Machine-learning estimates, not calculations

We ran estimated r2SCAN+rVV10 on CoCr<sub>2</sub>O<sub>4</sub>(110) on top of CdSnP<sub>2</sub>(110) and found that its work of separation W<sub>sep</sub> is 1.18 J m-2. When Fe<sub>2</sub>B(001) on top of cubic C(100) is calculated with estimated r2SCAN+rVV10 (remark: this method failed a lab check: work of separation), the work of separation W<sub>sep</sub> is 5.3 J m-2. When TaB(001) on top of La<sub>2</sub>O<sub>2</sub>Te(101) is calculated with estimated r2SCAN+rVV10 (remark: this method failed a lab check: work of separation), the work of separation W<sub>sep</sub> is 1.44 J m-2. When P6/mmm TaB2(10-11) on Fm-3m CrN(100) is calculated with estimated r2SCAN+rVV10 (remark: this method failed a lab check: work of separation), the work of separation W<sub>sep</sub> is 1.74 J m-2. When LuIr<sub>2</sub>(110) on top of CuGaS<sub>2</sub>(110) is calculated with estimated r2SCAN+rVV10 (remark: this method failed a lab check: work of separation), the work of separation W<sub>sep</sub> is 2.42 J m-2. When Pt<sub>3</sub>Ge(112) on top of NdPdBi(110) is calculated with estimated r2SCAN+rVV10 (remark: this method failed a lab check: work of separation), the work of separation W<sub>sep</sub> is 2.57 J m-2. When I4/mcm CoSn2(101) on R-3m AgScO2(01-12) is calculated with estimated r2SCAN+rVV10 (remark: this method failed a lab check: work of separation), the work of separation W<sub>sep</sub> is 0.77 J m-2. We ran estimated r2SCAN+rVV10 on I41/amd Sn(101) on P63/mmc TlInS2(0001) (remark: this method failed a lab check: work of separation) and found that its work of separation W<sub>sep</sub> is 0.39 J m-2. We ran estimated r2SCAN+rVV10 on LaRh<sub>2</sub>(100) on top of Cu<sub>2</sub>CdSiTe<sub>4</sub>(001) (remark: this method failed a lab check: work of separation) and found that its work of separation W<sub>sep</sub> is 1.72 J m-2. We ran estimated r2SCAN+rVV10 on Hf<sub>2</sub>N<sub>2</sub>S(01-11) on top of BaWO<sub>4</sub>(101) and found that its work of separation W<sub>sep</sub> is 0.77 J m-2. When SrSn(010) on top of LaPb<sub>3</sub>(110) is calculated with estimated r2SCAN+rVV10, the work of separation W<sub>sep</sub> is 1.06 J m-2. We ran estimated r2SCAN+rVV10 on FePt(101) on top of MgAg(110) and found that its work of separation W<sub>sep</sub> is 3.09 J m-2. When Cs(110) on top of BaZrO<sub>3</sub>(100) is calculated with estimated r2SCAN+rVV10 (remark: this method failed a lab check: work of separation), the work of separation W<sub>sep</sub> is 0.51 J m-2. When TiN(100) on top of ThSe<sub>2</sub>(100) is calculated with estimated r2SCAN+rVV10 (remark: this method failed a lab check: work of separation), the work of separation W<sub>sep</sub> is 0.75 J m-2. We ran estimated r2SCAN+rVV10 on MoSi<sub>2</sub>(001) on top of TiTc(111) and found that its work of separation W<sub>sep</sub> is 5.31 J m-2. We ran estimated r2SCAN+rVV10 on an orthorhombic Pd3B (110)/hexagonal BaNiO3 (11-20) junction (remark: this method failed a lab check: work of separation) and found that its work of separation W<sub>sep</sub> is 2.03 J m-2. When the O-ended PdCoO<sub>2</sub>(0001)/Ni(111) interface is calculated with estimated r2SCAN+rVV10 (remark: this method has passed no lab check, and failed one on pairs that react), the work of separation W<sub>sep</sub> is 3.68 J m-2. When the KCl(110)/Al(001) interface is calculated with estimated r2SCAN+rVV10 (remark: this method failed a lab check: a work of adhesion's change between two substrates), the work of separation W<sub>sep</sub> is 0.33 J m-2. We ran estimated r2SCAN+rVV10 on V<sub>3</sub>Ge(100) on top of Co<sub>2</sub>B(101) and found that its work of separation W<sub>sep</sub> is 4.57 J m-2. When β-W(110) on top of V<sub>3</sub>Sb(110) is calculated with estimated r2SCAN+rVV10, the work of separation W<sub>sep</sub> is 6.52 J m-2. When YCu<sub>5</sub>(0001) on top of Cu<sub>2</sub>CdSiTe<sub>4</sub>(001) is calculated with estimated r2SCAN+rVV10 (remark: this method failed a lab check: work of separation), the work of separation W<sub>sep</sub> is 1.68 J m-2. When the Mo<sub>2</sub>N(101)/Ti(0001) interface is calculated with estimated r2SCAN+rVV10 (remark: this method has passed no lab check, and failed one on pairs that react), the work of separation W<sub>sep</sub> is 5.63 J m-2. We ran estimated r2SCAN+rVV10 on hexagonal NbN(10-11) on top of Ba<sub>2</sub>MgWO<sub>6</sub>(111) (remark: this method failed a lab check: work of separation) and found that its work of separation W<sub>sep</sub> is 1.97 J m-2. We ran estimated r2SCAN+rVV10 on Pbcn Rh2S3(100) on Fm-3m SnF3(100) and found that its work of separation W<sub>sep</sub> is 0.51 J m-2. When BaMoO<sub>3</sub>(100) on top of tetragonal GeO<sub>2</sub>(100) is calculated with estimated r2SCAN+rVV10 (remark: this method failed a lab check: work of separation), the work of separation W<sub>sep</sub> is 1.59 J m-2. When R-3m GaGeTe(0001) on P63/mmc InSe(0001) is calculated with estimated r2SCAN+rVV10, the work of separation W<sub>sep</sub> is 0.26 J m-2. We ran estimated r2SCAN+rVV10 on CaIn<sub>2</sub>P<sub>2</sub>(0001) on top of tetragonal HfO<sub>2</sub>(100) and found that its work of separation W<sub>sep</sub> is 0.88 J m-2. We ran estimated r2SCAN+rVV10 on Sr<sub>2</sub>Nb<sub>5</sub>O<sub>9</sub>(001) on top of Ag<sub>2</sub>O(100) (remark: this method failed a lab check: work of separation) and found that its work of separation W<sub>sep</sub> is 2.56 J m-2. We ran estimated r2SCAN+rVV10 on V<sub>3</sub>Si(100) on top of Ag<sub>3</sub>Sn(001) and found that its work of separation W<sub>sep</sub> is 2.61 J m-2. When TiB(001) on top of TaNi<sub>3</sub>(010) is calculated with estimated r2SCAN+rVV10, the work of separation W<sub>sep</sub> is 5.64 J m-2. When Im-3m V(110) on Pnma LaScO3(100) is calculated with estimated r2SCAN+rVV10 (remark: this method failed a lab check: work of separation), the work of separation W<sub>sep</sub> is 2.58 J m-2. We ran estimated r2SCAN+rVV10 on Cr(100) on top of VIr<sub>3</sub>(100) and found that its work of separation W<sub>sep</sub> is 4.81 J m-2.